{"formula": "YTi2In4", "sg": "I4/mmm, No. 139", "xc": "ML-DFT (r2SCAN)", "plasma frequency ωp [eV]": 2.60}